K3HfH7 (space group Fmm2) | ML-r²SCAN shifted to the HSE06 gap | real part of the complex refractive index at 589 nm: 1.83
Cs2CaPPbBr11 (space group Fm-3m) | ML-r²SCAN+rVV10 shifted to the HSE06 gap | real part of the complex refractive index at 589 nm: 2.31
Cu₂BaSi₂O₇ (space group Pc) | ML-r²SCAN shifted to the HSE06 gap | real part of the complex refractive index at 589 nm: 1.79
ScFeNiO₄ (space group P-3m1) | ML-r²SCAN+U shifted to the HSE06 gap | real part of the complex refractive index at 589 nm: 2.20
BaSn2P2 (space group P42mc) | ML-r²SCAN+rVV10 shifted to the HSE06 gap | real part of the complex refractive index at 589 nm: 4.27
SnCl₄·8H₂O (space group C2/c) | ML-r²SCAN+rVV10 shifted to the HSE06 gap | real part of the complex refractive index at 589 nm: 1.61
SnP₂O₆ (space group Pbca) | ML-r²SCAN+rVV10 shifted to the HSE06 gap | real part of the complex refractive index at 589 nm: 1.76
NiGaCoO₄ (space group P4₁22) | ML-r²SCAN+U shifted to the HSE06 gap | real part of the complex refractive index at 589 nm: 2.25
MoO₃ (space group Pbcn) | ML-r²SCAN shifted to the HSE06 gap | real part of the complex refractive index at 589 nm: 2.45
Bi₂CoK₂Cs₃ (space group R-3m) | ML-r²SCAN+rVV10 shifted to the HSE06 gap | real part of the complex refractive index at 589 nm: 3.48
Cd₆H₆C₁₀I₅Cl₉ (space group Cmm2) | ML-r²SCAN+rVV10 shifted to the HSE06 gap | real part of the complex refractive index at 589 nm: 2.00
Sn₂YNaN₄Cl₄ (space group R3c) | ML-r²SCAN shifted to the HSE06 gap + SOC | real part of the complex refractive index at 589 nm: 2.14
Ga₂BaCl₈ (space group P2/c) | ML-r²SCAN+rVV10 shifted to the HSE06 gap | real part of the complex refractive index at 589 nm: 1.73
SrCa7Mn5Ti3N22 (space group P1) | ML-r²SCAN+U shifted to the HSE06 gap | real part of the complex refractive index at 589 nm: 3.18
YLiRb₂Br₆ (space group Fm-3m) | ML-r²SCAN+rVV10 shifted to the HSE06 gap | real part of the complex refractive index at 589 nm: 1.82
CdIrRbH₆ (space group P312) | ML-r²SCAN shifted to the HSE06 gap | real part of the complex refractive index at 589 nm: 1.95